{"compound": "rhombohedral Co17H3Y2", "space_group": "R-3m", "method": "ML-r²SCAN", "modulus of rigidity [GPa]": 67}